# Learned estimates of DFT results for possibly hypothetical materials (not first-principles results)

| formula | symmetry | case | theory | electron work function [eV] |
|---|---|---|---|---|
| LaPt<sub>2</sub>CaAs | P4/nmm | (0 0 1) face | ML-r2SCAN meta-GGA | 2.56 |